Surrogate-model predictions

diamond cubic Si, Pt on Si's site next to interstitial Be by ML-estimated HSE06 => charge-conserving binding energy for Pt_Si(0) + Be_i(+2) → Pt_Si–Be_i(+2) 0.72 eV
zinc-blende GaAs (space group F-43m), one Li atom in place of a host Ga atom adjacent to P at a site normally held by Ga by ML-predicted HSE06 => energy gain upon Li_Ga(-2) + P_Ga(+2) → Li_Ga–P_Ga(0) 1.29 eV
monoclinic HfO2, As_O-Ca_Hf pair by ML-predicted HSE06 => binding energy (positive if they attract) (As_O(+5) + Ca_Hf(-2) → As_O–Ca_Hf(+3)) 3.19 eV
HfZrO4 (space group Pc), single N atom replacing O with one C atom in place of a host Hf atom as its nearest neighbour, an ordered alloy by surrogate HSE06 => binding energy of the pair in charge state +4 3.48 eV
corundum (Al2O3), Hf on Al's site next to interstitial Cu by estimated HSE06 => binding energy (positive if they attract) (Fermi level at the conduction band's bottom) 1.42 eV
zinc-blende GaP, complex of a Hf_Ga substitution and S on the P site by ML-predicted HSE06 => binding energy at E_F = mid-gap -0.41 eV
monoclinic ZrO2, N_O-Li_i complex by ML-HSE06 => binding energy of the +5 complex -0.31 eV
bixbyite In2O3 (space group Ia-3), V_O-Na_i pair by ML-predicted HSE06 => pair binding energy at total charge +1 -0.03 eV
β-Si3N4, sulfur substituting for nitrogen next to a silicon vacancy by ML-HSE06 => binding energy of the pair in charge state +1 3.53 eV
rhombohedral LaAlO3, complex of an extra, interstitial Cr atom and a Cr interstitial by ML-HSE06 => charge-conserving binding energy for Cr_i(+1) + Cr_i(+1) → Cr_i–Cr_i(+2) 0.64 eV
C (space group Fd-3m), nearest-neighbour configuration of Cr at an interstitial site and Cl at a site normally held by C by surrogate HSE06 => binding energy for all-neutral constituents 4.72 eV
InGaZnO4 (space group P2/m), N on O's site next to Zn on Ga's site, an ordered alloy by estimated HSE06 => binding energy evaluated at mid-gap 0.47 eV
4H-SiC (space group P63mc), Be on C's site next to vanadium (V, which isn't a vacancy) on Si's site by surrogate HSE06 hybrid DFT => complex binding energy for Be_C× + vanadium_Si• -> (Be_C–vanadium_Si)• (positive means attraction) 1.2 eV
hexagonal La2O3, S on the O sublattice adjacent to the C-on-O substitution by ML-estimated HSE06 => binding energy associated with C_O(+4) + S_O(0) → C_O–S_O(+4) 1.15 eV
α-quartz SiO2, nearest-neighbour pair of one Cr atom in an interstitial position and the As_O substitutional defect by estimated HSE06 => binding energy, neutral complex from neutral partners 3.06 eV
antiferrodistortive SrTiO3, Li on Sr's site next to interstitial Li by surrogate HSE06 => binding energy for Li_Sr(0) + Li_i(+1) → Li_Sr–Li_i(+1) 0.42 eV
anatase TiO2, Li on the Ti sublattice and H at an interstitial site side by side by ML-estimated HSE06 => neutral complex dissociation energy 2.9 eV
wurtzite AlN (space group P63mc), V_N-Cl_i pair by surrogate HSE06 => stabilization energy of the pair in v_N(+1) + Cl_i(0) → v_N–Cl_i(+1) 2.09 eV
wurtzite GaN, complex of Y replacing a Ga atom and a vacant Ga site by ML-estimated HSE06 => equilibrium binding energy at the conduction band's bottom 0.57 eV
wurtzite ZnO, single F interstitial directly beside an interstitial Cr atom by ML-estimated HSE06 => binding energy (positive if they attract) (Fermi level at the valence band's top) 0.69 eV
fluorite CaF2, first-neighbour pair formed by one Si atom in place of a host Ca atom and substitutional Mo on the Ca site by ML-predicted HSE06 => binding energy for Mo_Ca(0) + Si_Ca(+2) → Mo_Ca–Si_Ca(+2) 0.79 eV
SiGe, ordered as zinc blende (the real alloy is random), 1NN complex of one Fe atom in an interstitial position with the F interstitial by ML-HSE06 => binding energy (positive if they attract) (Fermi level at the valence band's top) -0.01 eV
sinoite (Si2N2O), S substituting for O in the first coordination shell of P on the Si sublattice by surrogate HSE06 => binding energy of the complex formed via P_Si(-1) + S_O(0) → P_Si–S_O(-1) 1.35 eV
cubic InP (space group F-43m), first-neighbour pair formed by Sc at a site normally held by In and S at a site normally held by P by ML-HSE06 => binding energy (Fermi level at the valence band's top) 0.1 eV